| compound | space group | functional | remark | highest optical phonon frequency at Γ [cm-1] |
|---|---|---|---|---|
| LiSrPO4 | P6_1, no. 169 | ML-DFT (r2SCAN) | without LO-TO splitting | 1115 |
| Bi2Te3 | R-3m | ML-r2SCAN+rVV10 | without LO-TO splitting | 145 |
| Ag2Cu(SeO3)2 | C2/m, no. 12 | ML-PBEsol+U | without LO-TO splitting | 766 |
| Rb2Hf9Te3Se20 | P2_12_12_1, no. 19 | ML-DFT (r2SCAN) | without LO-TO splitting | 251 |